Machine-learning estimates for possibly hypothetical materials (not simulated directly):

ML-DFT-r2SCAN gives the (110) MgCN surface (space group Imm2, #44) a surface energy σ of 0.56 J/m2. ML-r2SCAN+rVV10 with HSE06 band edges gives the MgS(100) (Fm-3m)/BaSi2O5(100) (Pnma) interface, lattice match 2 a barrier height for holes going from the film to the substrate of 2.13 eV. ML-HSE06+D3 predicts that GdYBr4Cl4 (space group C2/m) has an estimated bandgap energy of 3.27 eV. an ML model of the study of adsorption in HSE06+D4 (starting from r2SCAN's structures) gives the (112) surface of W5TcSi12 (space group Cmme) a ΔE_ads(OH) at the HSE06-D4 level of -1.00 eV. ML-r2SCAN+rVV10 gives the (112) surface of NaIO4 (space group Cmcm) an E_vac − E_VBM of 8.03 eV. ML-r2SCAN+rVV10 gives amorphous Ta86N14 at 2.395 g/cm³ (remark: a learned potential made the glass) a formation energy per atom of -0.04 eV per atom. ML-DFT-HSE06 predicts that Ba5Sn2As6 (space group Pbam, #55) has an estimated bandgap energy of 0.47 eV. ML-DFT-r2SCAN predicts that SrYSc4Mg2Si2S2 (space group Cmcm, #63) has an estimated bandgap energy of 0.00 eV. ML-DFT-r2SCAN gives the (0001) surface of Nb6NiGa2 (space group P-62m) a surface energy σ of 2.35 J/m2. ML-HSE06+D3 gives Cd4ZnTe5 (space group Cmc21) an estimated bandgap energy of 1.72 eV. ML-BEEF-vdW, on RPBE's structures gives the (0001) surface of Co3GaGe2 (space group P6/mmm) a H adsorption energy (BEEF-vdW) of -0.53 eV. ML-r2SCAN on a learned potential's paths predicts that Al migration by the interstitial mechanism in ScAl3 (space group I4/mmm) (path: the easiest) has a migration energy ΔEm of 0.40 eV. ML-r2SCAN+rVV10 with HSE06 band edges predicts that the MnGa(001) (P4/mmm)/ZnS(110) (F-43m) contact (remark: this method failed a lab check) has an electron barrier height of 1.20 eV. ML-DFT-HSE06 gives K2NHMo2O6 (space group C2/c, #15) a high-frequency dielectric constant of 2.96. ML-DFT-r2SCAN predicts that Al8Cu2Mo (space group C2/m) has a plasma energy of 3.86 eV. ML-DFT-HSE06 gives the (11-1) surface of Sr2O(CN2) (space group C2/c, #15) (from the bulk band edges) an E_vac − E_VBM of 4.97 eV. ML-r2SCAN+U gives the (110) MoO2 surface (space group P4_2/mnm, #136) a surface energy σ of 1.24 J/m2. ML-DFT-r2SCAN predicts that HfBr2 (space group Pmn2_1, #31) has a bulk modulus of 21.8 GPa. ML-r2SCAN and r2SCAN+rVV10 gives Bi3GaSn2O8 (space group C2/m, #12) a static k value of 29.2. ML-r2SCAN+rVV10 gives amorphous Ti67Sr26Ta7 oxide (remark: a learned potential made the glass) a formation energy per atom of -3.36 eV per atom. ML-r2SCAN with hybrid band edges gives the a-LuNO4–4H-SiC interface (remark: a learned potential made the glass; this method failed a lab check) a conduction band offset (barrier for electrons) of 0.75 eV. ML-DFT-r2SCAN predicts that Ca2TiSiP4 (space group I-4, #82) has an estimated bandgap energy of 1.17 eV. ML-r2SCAN+rVV10 predicts that Rb9In17Sb6Te6As10 (space group P-1, #2) (temperature: 300) has a directionally averaged lattice thermal conductivity κl at 300 K for a monoisotopic composition (Peierls–Boltzmann equation, r2SCAN) of 0.66 W/m-K. ML-DFT-r2SCAN predicts that the (0001) surface of LaY7Zr7N6 (space group R3m) has a surface energy σ of 1.04 J/m2. ML-DFT-PBEsol predicts that Ta3Au4Al3 (space group P4/mmm, #123) has a modulus of elasticity in shear of 57 GPa. ML-r2SCAN+rVV10 with HSE06 band edges predicts that the NdSF(001) (P4/nmm)/HfO2(011) (Pbca) interface (remark: 4f levels left out) has a barrier height for holes going from the film to the substrate of 1.37 eV. ML-r2SCAN+rVV10 with HSE06 band edges predicts that a film of RuAl(110) on CdF2(111) has an electron barrier height of 0.30 eV. ML-DFT-HSE06 gives the (010) Mg2InPN4 surface (space group Pmn2_1, #31) (from the bulk band edges) an E_vac − E_VBM of 5.12 eV. ML-HSE06 + spin-orbit coupling predicts that the interface of GaSb with AlAs0.5625Sb0.4375, (001) orientation, at the in-plane lattice constant of InP (remark: this method failed a lab check) has a barrier height for electrons going from the first layer to the second layer of -0.09 eV. ML-DFT-r2SCAN gives the (10-1) Sn7SiO16 surface (space group Pc, #7) a surface energy σ of 1.43 J/m2. ML-r2SCAN+rVV10 gives the (0001) Zn2InPSe2 surface (space group P3m1, #156) (from the bulk band edges) an E_vac − E_VBM of 5.56 eV. ML-DFT-r2SCAN gives ZrTa3In2Ag2 (space group Fd-3m, #227) an E_form of 0.04 eV per atom.